# Surrogate-model predictions for real and hypothetical materials

formula  space group  functional  predicted hydrostatic deformation potential of the lowest direct gap (dE/d ln V) [eV]
Ba3Sr3Sb2N2  P63/mmc  ML-r2SCAN+rVV10  2.31
SrCa3Si2  Pmc21  ML-r²SCAN  1.69